Calculated results with some random noise added

crystal	system	method	ε(+1/0) above the valence band maximum [eV]
monoclinic HfO2	Lu occupying one Hf site and F on the O sublattice on neighbouring sites	approximate HSE06	0.37